crystal & symmetry & system & method & result \\
\hline
GeO & Pnma & at 300 K & ML-r2SCAN+rVV10 & median speed (heat carriers) 2.5 km/s \\
P42/nmc ZrO2(101) on I-42d CuAlS2(101) & - & - & ML-r2SCAN+rVV10 & shortest distance across 1.8 Å \\
InCO$_{3}$ & R$\bar{3}$c & (10$\bar{1}$0) facet & ML-r2SCAN+U & predicted gap at face 2.7 eV \\
Na12Zn3Si4Ge2S21 & Cc & - & ML-r²SCAN & predicted least direct gap slope with log volume -1.7 eV \\
ZrSb2O6F2 & P-3m1 & - & ML-r2SCAN with spin–orbit coupling & r2SCAN gap with the coupling 3.1 eV \\
K$_{3}$Mg$_{2}$SbO$_{6}$ & C2/m & - & ML-r²SCAN & Young's modulus 151 GPa \\
Cs$_{2}$AlVCSe$_{3}$ & P2$_{1}$/c & - & ML-r2SCAN with spin–orbit coupling & conduction spin splitting coefficient α 0.000 eV Å \\
Ba$_{6}$Sr$_{6}$In$_{7}$Si$_{3}$As$_{8}$P$_{3}$ & P$\bar{1}$ & - & ML-r2SCAN+rVV10 & electron density of states mass 0.7 m_e \\
CaLaPdAg & F$\bar{4}$3m & - & ML-r²SCAN & cohesive energy 3.8 eV/atom \\
La$_{2}$Ag$_{2}$SeTe$_{3}$ & Cm & at 300 K & ML-r²SCAN & isochoric heat capacity 1.3 MJ/(m³ K) \\
NiMn$_{2}$TiO$_{6}$ & R$\bar{3}$ & - & ML-r2SCAN+U & distance to the next conduction band of its spin 0.1 eV \\
C$_{13}$H$_{21}$SAu$_{4}$ & P$\bar{1}$ & - & ML-r2SCAN+rVV10 & electron density of states mass 2.2 m_e \\